Q: What does ML-r2SCAN give for BN₂O₃PTh (P2₁/c)?
A: The first-moment Debye temperature is 1046 K.

Q: What does ML-r2SCAN give for Ag₂SnTe₂ (Pccm)?
A: The first-moment Debye temperature is 155 K.

Q: What does ML-r2SCAN+rVV10 give for BiGeTe₃ (C2/m)?
A: The first-moment Debye temperature is 166 K.

Task: estimate the ML-r2SCAN result for CrNbP (Pnma).
Answer: first-moment Debye temperature 507 K